# Neural-network predictions for materials that may not exist

compound	functional	unrelaxed work of adhesion [J/m2]
single-layer WSSe (Se side down) on a TiN(110) electrode	ML-r²SCAN+rVV10	0.95
single-layer Bi2Te3 on a VSe2 electrode	ML-r²SCAN+rVV10	0.27
single-layer MoTe2 on a Ga(010) electrode	ML-r²SCAN+rVV10	0.64
monolayer MoSSe (Se side down) on Pb(111)	ML-r²SCAN+rVV10	0.42
single-layer PdS2 on a NbSe2 electrode	ML-r²SCAN+rVV10	0.30
single-layer MoSSe (S side down) on a HfSiS electrode	ML-r²SCAN+rVV10	0.30
single-layer MoS2 on a Hf(10-10) electrode	ML-r²SCAN+rVV10	3.59
single-layer HfS2 on a Tl(0001) electrode	ML-r²SCAN+rVV10	0.56
single-layer GeS on an Ir(110) electrode	ML-r²SCAN+rVV10	4.23
single-layer GeSe on a Pd(100) electrode	ML-r²SCAN+rVV10	2.93
single-layer MoSi2N4 on a HfSiS electrode	ML-r²SCAN+rVV10	0.32
single-layer GaS on a Sc(0001) electrode	ML-r²SCAN+rVV10	5.98
monolayer PtSe2 on Td-WTe2	ML-r²SCAN+rVV10	0.27
monolayer GeS on Ta2Se	ML-r²SCAN+rVV10	0.33
single-layer h-BN on a Ru(0001) electrode	ML-r²SCAN+rVV10	0.46
single-layer SnSe on a Co(10-10) electrode	ML-r²SCAN+rVV10	2.59